| Compound | Symmetry | Theory | ωp [eV] |
|---|---|---|---|
| orthorhombic Ta₃MnFe₂ | Cmmm | ML-DFT-r2SCAN | 3.92 |